Estimates, from a fitted model

Columns: ML-estimated volume per atom V₀ [Å³]; ML-estimated CTE [10⁻⁶/K]; ML-estimated formation enthalpy [eV atom⁻¹]; ML-estimated bulk modulus [GPa]; ML-estimated thermal conductivity [W/(m K)]
H7IC6SF2O3 12.34 29 -0.53 11 1.53
Tl2Ag4PdS5 21.7 19 -0.22 39 0.318
Cs6MnAlIr3Cl23 29.5 30 -1.50 13 0.74
H7CuC7SeBrCl2 13.64 26 -0.12 13 1.75
EuGaNaO3 14.57 13 -2.53 78 3.13
As8C15Fe2I2O 21.2 16 0.42 20 4.87
BiC4N4O 16.13 18 0.22 21 1.93
Bi5Cs3K2S10 30.1 22 -0.80 32 0.60
H4MgRe2 9.10 12 -0.06 110 9.9
monoclinic BaO5Te2 (P2_1/c) 17.63 18 -1.79 36 1.41
AlCl6Rh 22.5 22 -1.31 22 1.54
F6NaRb2Ti 15.64 23 -3.37 42 1.43
Cu2MnO10P2W 12.14 8 -2.05 80 1.72
Br3F33La8 14.82 19 -3.58 66 1.51
CdCoF6 12.86 20 -2.01 26 2.27
LiPr2P3H2O10 12.51 15 -2.74 66 1.83
FH4O3PbSeSr2 14.44 19 -1.78 43 0.91
Ca3Ge2O9Zr 13.27 8.0 -3.02 120 2.84
Sb2P4Pb3O16 14.24 15 -2.05 47 1.35
Mg0.6S0.4 19.65 15 -1.26 60 16.3
orthorhombic B2Cs2LiO6Pr (Pbcm) 15.67 18 -2.77 55 1.11
V2CSe (R-3m) 12.55 10 -0.66 170 14.0
PH6C2SeNO5 10.11 27 -0.91 20 1.39
LuAgGa 19.75 15 -0.51 90 21.3